Predictions of a model fitted to DFT for known or invented materials (not simulated directly).

When Ta9Mg (space group Cmmm) is calculated with ML-DFT-r2SCAN, the predicted bandgap energy is 0.00 eV.

We ran ML-r2SCAN+rVV10 on Y3Cu4Al4 (space group Immm) and found that its formation energy is -0.42 eV/atom.

We ran ML-r2SCAN+rVV10 on Ca2As2Te (space group P4/ncc) and found that its predicted bandgap energy is 0.12 eV.

We ran ML-r2SCAN with HSE06 band edges on the H-terminated diamond(110)/Hf2Ga interface (remark: this method failed a lab check) and found that its electron Schottky barrier is 4.91 eV.

When LaBi2H9C9O18 (space group P-1) is calculated with ML-DFT-r2SCAN (remark: without LO-TO splitting), the maximum zone-center phonon frequency (no LO-TO splitting) is 3473 cm⁻¹.

When bismuth incorporated on the tellurium sublattice in RbNaTe (space group Pnma) (in the growth limit that most favours this defect) is calculated with ML-r2SCAN+rVV10 with HSE06 band edges (remark: further charges may be stable), the midgap formation energy is 0.67 eV.

When boron at an interstitial site in MgInO2 (space group Pnnm) is calculated with an ML model of the study of a defect (r2SCAN, against HSE06's band edges) (remark: further charges may be stable), the energy of formation of the defect with the Fermi energy at the gap centre, in the growth limit that favours it is 3.98 eV.

We ran ML-r2SCAN+rVV10 with HSE06 band edges on orthorhombic FeSe2(101) with a cubic Cu3Au(100) overlayer (remark: this method failed a lab check) and found that its electron Schottky barrier is 1.09 eV.

When Be on B's site in CaB4O7 (space group Pmn21) is calculated with ML-r2SCAN with HSE06 band edges (remark: further charges may be stable), the E(0/−) - E_VBM is 1.76 eV.

When the KBr(001) (rock salt structure)/Ir(001) interface is calculated with ML-r2SCAN+rVV10 with HSE06 band edges, the electron Schottky barrier is 2.58 eV.

We ran ML-r2SCAN on a learned potential's paths on vacancy-mediated carbon self-diffusion in C14H20Se4 (space group P21/c) (path: the easiest) and found that its migration energy is 0.91 eV.

We ran ML-DFT-r2SCAN on SrB2S3O13 (1 0 0) (space group Pnma) (from the bulk band edges) and found that its valence band maximum below the vacuum level is 9.41 eV.